Estimates for ideal, clean interfaces

estimated r2SCAN+rVV10 predicts that a PbSe(100)/NaI(100) stack has a work per unit area to separate the interface into two free surfaces of 0.46 J/m^2. estimated r2SCAN+rVV10 predicts that R-3m PtCoO2(0001) on P42/mnm ZnF2(110) (remark: this method failed a lab check: work of separation) has a work per unit area to separate the interface into two free surfaces of 1.79 J/m^2.